ML estimates for possibly hypothetical materials.

When Cu1 Nb1 Zr1 (space group Imma) is calculated with ML-DFT-r2SCAN, the stiffness coefficient c44 is 50.9 GPa. When Hf6 O7 Ta1 Ti2 (space group P-31m) is calculated with ML-r²SCAN+U, the stiffness coefficient c44 is 122.4 GPa. When Ge2 O5 Se1 (space group Pm) is calculated with ML-r²SCAN+U, the stiffness coefficient c44 is 18.9 GPa. When Mg4Sc2Ru6Pt3Rh3 (space group R3) is calculated with ML-DFT-r2SCAN, the stiffness coefficient c44 is 77.4 GPa. We ran ML-DFT-r2SCAN on In3 Sn1 Sr4 (space group Pmm2) and found that its stiffness coefficient c44 is 19.5 GPa. When ZrNF (zirconium nitride fluoride) (space group Pmmn) is calculated with ML-r²SCAN+rVV10, the stiffness coefficient c44 is 29.0 GPa. We ran ML-DFT-r2SCAN on RhVGa2 (space group F-43m) and found that its stiffness coefficient c44 is 97.8 GPa. We ran ML-DFT-r2SCAN on Ni1 Pt9 Y2 (space group P4/mmm) and found that its stiffness coefficient c44 is 88.8 GPa.